These calculated values have been blurred a little, so none is exact.

For reference, the approximate r²SCAN (+/0) charge transition level above the VBM for the calcium–magnesium complex (CaGa–MgGa) in GaN (remark: the host may rearrange around Ca_Ga–Mg_Ga(+1)) is about -0.75 eV.
We report the approximate r²SCAN (2−/4−) charge transition level above the VBM for the silicon–strontium complex (SiHf–SrHf) in monoclinic HfO₂ (remark: some electrons of Si_Hf–Sr_Hf(-4) may be the host's own) as 4.58 eV.
At the approximate HSE level, the (−/2−) charge transition level above the VBM for Si on Ga's site next to a vacancy of As in zinc-blende GaAs (F-43m) (remark: Si_Ga–v_As(-1) can rearrange into a lower defect; Si_Ga–v_As(-2) can rearrange into a lower defect; Si_Ga–v_As can rearrange into a lower defect; at or just beyond a band edge in HSE06) is 1.8 eV.
The approximate r²SCAN number for the (2+/0) charge transition level above the VBM of interstitial H next to interstitial H in h-BN (P63/mmc) (remark: H_i–H_i(+2) is lower with its parts further apart) is 1.3 eV.
In the approximate HSE description of N on O's site next to interstitial Zn in wurtzite ZnO (P63mc), the (2+/+) charge transition level above the VBM is -0.09 eV.
Note on the nitrogen interstitial (Nᵢ) in monoclinic HfO₂ (No. 14) (remark: N_i can rearrange into a lower defect): (+/0) charge transition level above the VBM with approximate r²SCAN is 1.4 eV.
Approximate r²SCAN predicts the (+/−) charge transition level above the VBM for C on O's site next to F on O's site in HfO2 (Pca21) to be 1.94 eV.
Entry for the lanthanum–yttrium complex (LaHf–YHf) in o-HfO₂ (No. 29) (remark: the host may rearrange around La_Hf–Y_Hf(+2); the host may rearrange around La_Hf–Y_Hf(+1)): approximate HSE (2+/+) charge transition level above the VBM = about 0.13 eV.
When N on O's site next to a vacancy of Mg in MgO (Fm-3m) (remark: N_O–v_Mg can rearrange into a lower defect) is treated with approximate HSE, the (−/2−) charge transition level above the VBM is 2.52 eV.
The (0/−) charge transition level above the VBM obtained with approximate PBE0 for Zr on Al's site next to Zr on Al's site in alpha-Al2O3 (R-3c) is 6.93 eV.
The approximate HSE functional places the (2+/+) charge transition level above the VBM for the hafnium–oxygen complex (HfAl–ON) in AlN at 4.32 eV.
